Surrogate-model predictions

{"compound": "CsCl-type YbIn(110)/tetragonal Hf3Si2(100) interface", "method": "estimated r²SCAN+rVV10", "W_sep [J/m2]": 2.37}
{"compound": "cubic Nb3Pt(110)/rhombohedral ZnPtF6(01-12) interface", "method": "estimated r²SCAN+rVV10", "remark": "this method failed a lab check: work of separation", "W_sep [J/m2]": 4.6}
{"compound": "cubic MgAu(110)/hexagonal WB2(0001) interface", "method": "estimated r²SCAN+rVV10", "W_sep [J/m2]": 3.39}
{"compound": "orthorhombic Sr2Ge(010)/monoclinic CaGa4O7(100) interface", "method": "estimated r²SCAN+rVV10", "W_sep [J/m2]": 2.27}
{"compound": "Fm-3m TaN(100) on Pnnm RuAs2(010)", "method": "estimated r²SCAN+rVV10", "remark": "this method failed a lab check: work of separation", "W_sep [J/m2]": 2.04}
{"compound": "P21/m ZrS3(001) on Pn-3m Cu2O(110)", "method": "estimated r²SCAN+rVV10", "W_sep [J/m2]": 0.83}
{"compound": "Pm-3m VRh3(100) on P4/nmm ZrS(001)", "method": "estimated r²SCAN+rVV10", "W_sep [J/m2]": 2.51}
{"compound": "I-4 Ni3P(110) on Pm-3m PdCu3(110)", "method": "estimated r²SCAN+rVV10", "W_sep [J/m2]": 2.87}
{"compound": "Mg(0001) on PtSi(210) (MnP structure)", "method": "estimated r²SCAN+rVV10", "remark": "this method has passed no lab check, and failed one on pairs that react", "W_sep [J/m2]": 2.23}
{"compound": "fcc Cu(100)/orthorhombic GeSe(100) interface", "method": "estimated r²SCAN+rVV10", "remark": "this method failed a lab check: work of separation", "W_sep [J/m2]": 1.27}
{"compound": "bcc Cr(110)/B2 TiTc(100) interface", "method": "estimated r²SCAN+rVV10", "W_sep [J/m2]": 4.97}
{"compound": "tetragonal HfSiS(001)/cubic LiCl(100) interface", "method": "estimated r²SCAN+rVV10", "remark": "this method failed a lab check: work of separation", "W_sep [J/m2]": 0.62}
{"compound": "cubic Ca(111)/orthorhombic NiSi(001) interface", "method": "estimated r²SCAN+rVV10", "W_sep [J/m2]": 2.36}
{"compound": "Cmcm CaTi2O4(010) on Pmc21 ScAlN2(100) [wurtzite (11-20)]", "method": "estimated r²SCAN+rVV10", "remark": "this method failed a lab check: work of separation", "W_sep [J/m2]": 2.52}
{"compound": "Ni(111) bonded to Sr-terminated SrVO3(001) (cubic perovskite structure)", "method": "estimated r²SCAN+rVV10", "remark": "this method has passed no lab check, and failed one on pairs that react", "W_sep [J/m2]": 1.31}
{"compound": "monoclinic CuAl(10-1)/tetragonal Zr5Te4(110) interface", "method": "estimated r²SCAN+rVV10", "W_sep [J/m2]": 1.3}